Estimated by a model fitted to DFT

crystal  functional  W_sep [J m⁻²]
P63/mcm Ti5Si3(10-10) on Fm-3m CoSi2(110)  ML-predicted r2SCAN+rVV10  4.3